tetragonal ZnNi3Al2 in P4/mmm
functional: ML-r2SCAN meta-GGA
elastic constant (C13): 154 GPa

orthorhombic La8MgSnP3Se2S4 in Cmm2
functional: ML-r2SCAN+rVV10
elastic constant (C13): 48 GPa

orthorhombic SrAgZn2Si in Imm2
functional: ML-r2SCAN meta-GGA
elastic constant (C13): 54 GPa

tetragonal magnesium nitride chloride in I4_1/amd
functional: ML-r2SCAN meta-GGA
elastic constant (C13): 46 GPa

InTe2I in P21/c
functional: ML-r2SCAN+rVV10
elastic constant (C13): 9 GPa

Sr3Ta7Ni7B2C in Pmmm
functional: ML-r2SCAN meta-GGA
elastic constant (C13): 76 GPa

monoclinic Nb2FeTe6 in C2/m
functional: ML-r2SCAN+rVV10
elastic constant (C13): 18 GPa

tetragonal Eu4BiGaS in I4mm
functional: ML-r2SCAN+rVV10
elastic constant (C13): 20 GPa